Rough figures, taken from calculations and perturbed at random.

This section concerns substitutional Sb on Ge site 3 with 1 Ti and 3 Si neighbors in layer 1 of the Si$_{0.5}$Ge$_{0.5}$/amorphous Ti$_{0.50}$(Si,Ge)0.50 interface (sample 21), whose electron SBH shift in approximate r2SCAN (VASP, relaxed, spin orbit: False) is about -0.05 eV.
Modelling the Al-doped a-Zr$_{0.50}$Si$_{0.50}$/Si contact (sample 1, dopant on Si site 1 in plane 2, with 4 Si neighbors) with approximate r2SCAN (VASP, relaxed), one finds that the ΔE$_{seg}$ (bulk reference) is -1.24 eV.
This section concerns B at a substitutional site neighboring H at an interstitial site in diamond-cubic germanium (remark: at or just beyond a band edge in HSE06), whose (0/2-) CTL above the VBM in approximate r2SCAN is about 0.5 eV.
Result for As on Si's site next to Sb on Si's site in diamond cubic Si (Fd-3m), approximate HSE06 level, binding energy (neutral defects, positive = bound): about 0.1 eV.
Method: approximate r2SCAN; property: segregation energy at the most favourable site; structure: Ge-doped Co at 700 K; value: about -0.42 eV.
The approximate r2SCAN prediction for the peak energy of the highest guest-atom jump of Mg-vacancy-assisted migration of Mg-site Na in rock-salt magnesium monoxide (q=-3) (remark: The guest and the vacancy have formal charges of one sign, so they may repel, and be kept together only by the definition) is 2.18 eV.
Next is W hopping between interstitial positions in 4H-carborundum (q=0), where approximate r2SCAN puts the energy barrier for migration within the (0 0 1) plane at about 3.31 eV.
